Output of a DFT surrogate for possibly hypothetical materials (not simulated directly)

ML-r²SCAN with HSE06 band edges run on rhombohedral AuRhS2 (space group R-3m, No. 166), sulfur-on-rhodium antisite (remark: further charges may be stable) finished: charge-state transition level (0/+) referenced to the VBM = 0.81 eV
ML-r²SCAN+rVV10 with HSE06 band edges run on BaAg2SnSe4 (space group I222), F on Se's site (remark: further charges may be stable) finished: charge-state transition level (0/+) referenced to the VBM = 0.17 eV
ML-r²SCAN with HSE06 band edges run on orthorhombic Zr15NbO32 (space group I222, No. 23), fluorine substituting for oxygen (remark: further charges may be stable) finished: charge-state transition level (0/+) referenced to the VBM = 1.95 eV
ML-HSE06 run on orthorhombic Cu2ZnSnS4 (space group Pmn21, No. 31), magnesium substituting for copper (remark: further charges may be stable) finished: charge-state transition level (0/+) referenced to the VBM = 1.20 eV
ML-HSE06 run on cubic Na2Se (space group Fm-3m, No. 225), chlorine substituting for selenium (remark: further charges may be stable) finished: charge-state transition level (0/+) referenced to the VBM = 2.97 eV
ML-r²SCAN with HSE06 band edges run on InNbO4 (space group C2/c), interstitial In (remark: further charges may be stable) finished: charge-state transition level (0/+) referenced to the VBM = 4.07 eV
ML-HSE06 run on rhombohedral SrHfN2 (space group R-3m, No. 166), carbon substituting for nitrogen (remark: further charges may be stable) finished: charge-state transition level (0/+) referenced to the VBM = 0.31 eV
ML-HSE06 run on rhombohedral RbMg2Cd2As3 (space group R-3m, No. 166), aluminum substituting for magnesium (remark: further charges may be stable) finished: charge-state transition level (0/+) referenced to the VBM = 0.95 eV
ML-HSE06 run on InAl4Sb5 (space group Imm2), Sb on In's site (remark: further charges may be stable) finished: charge-state transition level (0/+) referenced to the VBM = 0.78 eV
ML-r²SCAN+rVV10 with HSE06 band edges run on Tl4Zn3HgSe10 (space group P-43m), interstitial Zn (remark: further charges may be stable) finished: charge-state transition level (0/+) referenced to the VBM = 0.67 eV
ML-HSE06 run on orthorhombic MgZn3O4 (space group Pmn21, No. 31), chlorine substituting for oxygen (remark: further charges may be stable) finished: charge-state transition level (0/+) referenced to the VBM = 3.19 eV
ML-r²SCAN+rVV10 with HSE06 band edges run on orthorhombic Ba2CdP2 (space group Cmc21, No. 36), interstitial barium (remark: further charges may be stable) finished: charge-state transition level (0/+) referenced to the VBM = 1.28 eV
ML-r²SCAN with HSE06 band edges run on orthorhombic SnGeO4 (space group Cmmm, No. 65), fluorine substituting for oxygen (remark: further charges may be stable) finished: charge-state transition level (0/+) referenced to the VBM = 2.94 eV
ML-DD-RSH-CAM run on rhombohedral MgAl10O16 (space group R3m, No. 160), vacancy on the oxygen sublattice (remark: further charges may be stable) finished: charge-state transition level (0/+) referenced to the VBM = 5.41 eV
ML-r²SCAN with HSE06 band edges run on orthorhombic TeSO6 (space group Amm2, No. 38), interstitial oxygen (remark: further charges may be stable) finished: charge-state transition level (0/+) referenced to the VBM = 1.45 eV
ML-DD-RSH-CAM run on trigonal Si3As4 (space group P31c, No. 159), phosphorus substituting for arsenic (remark: further charges may be stable) finished: charge-state transition level (0/+) referenced to the VBM = 0.01 eV
ML-HSE06 run on orthorhombic MgBeGeO4 (space group Pnma, No. 62), vacancy on the oxygen sublattice (remark: further charges may be stable) finished: charge-state transition level (0/+) referenced to the VBM = 2.54 eV
ML-r²SCAN+rVV10 with HSE06 band edges run on orthorhombic La2Bi4Te3S6 (space group Pmn21, No. 31), interstitial tellurium (remark: further charges may be stable) finished: charge-state transition level (0/+) referenced to the VBM = 0.61 eV
ML-HSE06 run on orthorhombic Y16Po21Te3 (space group Ima2, No. 46), niobium substituting for polonium (remark: further charges may be stable) finished: charge-state transition level (0/+) referenced to the VBM = 0.39 eV
ML-r²SCAN with HSE06 band edges run on monoclinic AuAlSe2 (space group C2, No. 5), barium substituting for gold (remark: further charges may be stable) finished: charge-state transition level (0/+) referenced to the VBM = 1.93 eV
ML-r²SCAN with HSE06 band edges run on Ca2HfS4 (space group Pnma), interstitial Hf (remark: further charges may be stable) finished: charge-state transition level (0/+) referenced to the VBM = 2.94 eV
ML-r²SCAN with HSE06 band edges run on Al2AsP (space group R3m), interstitial P (remark: further charges may be stable) finished: charge-state transition level (0/+) referenced to the VBM = 0.94 eV
ML-HSE06 run on monoclinic MgSO4·H2O (space group C2/c, No. 15), interstitial oxygen (remark: further charges may be stable) finished: charge-state transition level (0/+) referenced to the VBM = 1.24 eV
ML-HSE06 run on orthorhombic GaVO4 (space group Cmcm, No. 63), iodine substituting for oxygen (remark: further charges may be stable) finished: charge-state transition level (0/+) referenced to the VBM = 2.95 eV